Machine-learning estimates (not calculations)

ML-r²SCAN gives YGaO3 [R3m, rhombohedral] a θ_D of 502 K.